Calculated results with some random noise added

| Formula | Space group | Case | Functional | Remark | Result |
|---|---|---|---|---|---|
| monoclinic HfO2 | P21/c | 1NN complex of substitutional Ta on the Hf site with S substituting for O | approximate HSE06 | a level of S_O–Ta_Hf may be missing | stabilization energy of the pair in S_O(0) + Ta_Hf(-1) → S_O–Ta_Hf(-1) 0.65 eV |
| wurtzite ZnO | P63mc | complex of Ag at a Zn site and substitutional Sn on the Zn sublattice | approximate HSE06 | - | stabilization energy of the pair in Ag_Zn(-1) + Sn_Zn(+2) → Ag_Zn–Sn_Zn(+1) 1.04 eV |
| hexagonal La2O3 | - | nearest-neighbour configuration of Ge at a site normally held by La and a single Ge atom replacing La | approximate HSE06 | - | binding energy at E_F = mid-gap -0.09 eV |
| monoclinic ZrO2 | P21/c | N occupying one O site adjacent to Si at a site normally held by Zr | approximate HSE06 | the host may rearrange around N_O–Si_Zr(+7); N_O–Si_Zr(+7) may not be converged | binding energy (positive if they attract) (N_O(+5) + Si_Zr(+1) + h⁺ → N_O–Si_Zr(+7)) 2.14 eV |
| β-Si3N4 | - | complex of hafnium on the silicon site and a nitrogen vacancy | approximate HSE06 | - | pair binding energy (Hf_Si(-1) + v_N(-1) → Hf_Si–v_N(-2)) 2.53 eV |
| θ-Al2O3 | C2/m | vacant O site in the first coordination shell of substitutional F on the O site | approximate HSE06 | - | complex binding energy for total charge +1 0.06 eV |
| Hf0.5Zr0.5O2 in hafnia's polar orthorhombic form, with Hf and Zr in alternate (001) planes | - | complex of Ga at a Hf site and Y replacing a Zr atom | approximate HSE06 | - | binding energy associated with Ga_Hf(-1) + Y_Zr(-1) → Ga_Hf–Y_Zr(-2) -0.18 eV |
| α-quartz SiO2 | - | Mg on Si's site next to interstitial F | approximate HSE06 | Mg_Si–F_i(-3) may not be converged; Mg_Si–F_i can rearrange into a lower defect; F_i can rearrange into a lower defect | binding energy (positive if they attract) (Fermi level at the conduction band's bottom) -0.93 eV |